palladium niobium oxide (PdNbO4) in #109 by ML-PBEsol+U => maximum g33 over all directions 15 mV m/N
Sc2SbAs in #194 by ML-DFT (r2SCAN) => optical reflectivity R at 550 nm 42.1 %
Cs4Gd7VIn7Te7Se11 in P1 by ML-r2SCAN+rVV10 => spin-orbit-corrected cohesive energy E_coh 4.02 eV/atom
Na2Zn3Ni3Ag3Bi7 in #99 by ML-r2SCAN+rVV10 => interband contribution to ε2 at 1 eV 32.1
Mo2TeS3 in P3m1 by ML-r2SCAN and r2SCAN+rVV10 => refr. index 3.72
NaAlSeS in #8 by ML-r2SCAN+rVV10 => F_vib(298 K) -11 meV/atom
bismuth arsenide (BiAs5) in #11 by ML-DFT (r2SCAN) => second-order elastic constant C44 26.6 GPa
KTlAsF5 in Cmcm by ML-DFT (r2SCAN) => estimated lowest direct bandgap 4.78 eV